crystal; theory; remark; elastic modulus (E) [GPa]
amorphous Co50Fe18B32; ML-r2SCAN; "a learned potential made the glass; the modulus is about 15% above a fully relaxed glass's"; 208
amorphous Mo-B-Nb-Cu alloy (31 at.% B, 17 at.% Nb and 12 at.% Cu, balance Mo); ML-r2SCAN; "a learned potential made the glass; the modulus is about 15% above a fully relaxed glass's"; 218
amorphous W58Te25Ni17; ML-r2SCAN; "a learned potential made the glass; the modulus is about 15% above a fully relaxed glass's"; 94
a-Sb-Se-Zr (16 at.% Se and 8 at.% Zr, balance Sb); ML-r2SCAN+rVV10; a learned potential made the glass; 32.2
amorphous boron magnesium oxide (Mg/(B+Mg) = 0.38); ML-r2SCAN+rVV10; a learned potential made the glass; 73
amorphous Fe-Co-Si alloy (18 at.% Co and 9 at.% Si, balance Fe); ML-r2SCAN; "a learned potential made the glass; the modulus is about 15% above a fully relaxed glass's"; 156
amorphous Ti-La-Fe-B alloy (34 at.% La, 19 at.% Fe and 10 at.% B, balance Ti); ML-r2SCAN; "a learned potential made the glass; the modulus is about 15% above a fully relaxed glass's"; 44.4
a-Te-Ge-Se (28 at.% Ge and 16 at.% Se, balance Te); ML-r2SCAN+rVV10; a learned potential made the glass; 19.5
amorphous Si29Ta68Se3; ML-r2SCAN+rVV10; a learned potential made the glass; 190
amorphous tin indium silicon zinc oxide (In/(Sn+In+Si+Zn) = 0.24, Si/(Sn+In+Si+Zn) = 0.22, Zn/(Sn+In+Si+Zn) = 0.13); ML-r2SCAN+rVV10; a learned potential made the glass; 103
a-Si₀.₂₂C₀.₇₈:H (9 at.% H, density 2.766 g/cm³); ML-r2SCAN+rVV10; a learned potential made the glass; 303
amorphous zirconium tantalum aluminum oxide (Ta/(Zr+Ta+Al) = 0.31, Al/(Zr+Ta+Al) = 0.15); ML-r2SCAN+rVV10; a learned potential made the glass; 124